Estimates, from a fitted model

# ML-estimated bulk modulus [GPa]; ML-estimated hardness [HV]; ML-estimated Debye temperature [K]; ML-estimated atomic volume [Å³]
TiCa2SiS6 | 50, 318, 353, 21.3
CoGe(OH)6 | 70, 274, 520, 8.06
Nd1.99Ga0.01O3 | 140, 656, 352, 15.88
cubic Sm1.9Bi0.1Ir2O7 (Fd-3m) | 200, 1180, 389, 12.45
NdMn0.68Al0.32O3 | 170, 1246, 474, 11.54
Ag2ScO3 | 120, 468, 301, 13.31
SnMgO3 | 160, 817, 565, 11.13
La0.9Y0.1O0.94 | 120, 615, 346, 17.36